A fitted model's guesses for real and hypothetical materials (not first-principles results).

Rb<sub>12</sub>BaI<sub>14</sub> [R-3] was studied in ML-DFT (r2SCAN), where its rigidity modulus equals 5.1 GPa.
Within ML-HSE06 + spin-orbit coupling, the junction between InP and Cd<sub>0.8125</sub>Hg<sub>0.1875</sub>S, strained to In<sub>0.75</sub>Al<sub>0.25</sub>P (001) (remark: this method failed a lab check) is found to have a VBO (InP − Hg<sub>0.1875</sub>Cd<sub>0.8125</sub>S) of 0.74 eV.
Within ML-r2SCAN with HSE06's shift, amorphous Si80Cu20 oxynitride with 77% N (remark: a learned potential made the glass; this method failed a lab check) is found to have a predicted Tauc optical gap of 3.98 eV.
Zn<sub>2</sub>Sr<sub>2</sub>Cu [P3] was studied in ML-DFT (r2SCAN), where its bulk modulus B equals 33.1 GPa.
Within ML-r2SCAN+rVV10, Ti (0001)/monolayer GeSe is found to have a work of adhesion W<sub>adh</sub> for rigid separation of 5.00 J m-2.
Within ML-HSE06 + spin-orbit coupling, the junction between Al<sub>0.8125</sub>Ga<sub>0.1875</sub>As<sub>0.875</sub>P<sub>0.125</sub> and Ga<sub>0.875</sub>Al<sub>0.125</sub>As, strained to InAs (110) (remark: this method failed a lab check) is found to have a CBO (Al<sub>0.125</sub>Ga<sub>0.875</sub>As − Al<sub>0.8125</sub>Ga<sub>0.1875</sub>As<sub>0.875</sub>P<sub>0.125</sub>) of -0.56 eV.
Within ML-r2SCAN+rVV10, bcc Na (110) on a tetragonal BiOF (001) substrate (remark: this method failed a lab check) is found to have a work of interfacial separation of 0.62 J m-2.
Within ML-DFT (r2SCAN), amorphous Zr<sub>0.6</sub>Hf<sub>0.4</sub>O<sub>2</sub> (remark: a learned potential made the glass) is found to have an ε(0) of 22.2.
Within ML-r2SCAN+rVV10, amorphous C<sub>0.51</sub>Si<sub>0.26</sub>B<sub>0.14</sub>H<sub>0.09</sub> (ρ = 2.370 g/cm³) (remark: a learned potential made the glass) is found to have a formation energy per atom of 0.27 eV per atom.
Within ML-DFT (r2SCAN), PbHf<sub>3</sub>O<sub>2</sub> [P6<sub>3</sub>/mmc] is found to have a formation enthalpy of -1.73 eV per atom.
A F<sub>Se</sub> center in Ag<sub>2</sub>InAlSe<sub>4</sub> [I-4] was studied in ML-DD-RSH-CAM (remark: further charges may be stable), where its E(0/-) - E<sub>VBM</sub> equals 1.59 eV.
SrCa<sub>2</sub>F<sub>6</sub> [C2/m] was studied in ML-DFT (r2SCAN), where its ion-clamped dielectric constant equals 2.01.